Estimates, from a fitted model

ML-estimated atomic volume Ω [Å³ per atom]
La0.02U0.98Fe4P12 13.8
K3UO4(OH)2·2H2O 12.9
ULiTe3Cl 28
NpK3Br4O2 29
LaPo 35
EuGe12Pu4 20
Co0.2U0.8O2 13.4
ThCo2 16.5
ThAg4C4O10 13.0
UCs3Se4O16 18.5
AuZrThN 18.7
PuH3C7BrO3F 14.0
Ta3UB (space group #221) 16.9
Hf2Th2S3 22
U2NaRbH4N2O6 13.7
U2B6Rh21 13.0
U3Rb3Si2O13 16.4
V2ThH6NF5 9.9
KH5UC7O5 12.5
PaHoSr2O6 15.5
UNO5 15.7
URbAs5O11F 16.9
ThLi2S3O18 15.0
CrUK2Br2O12 16.4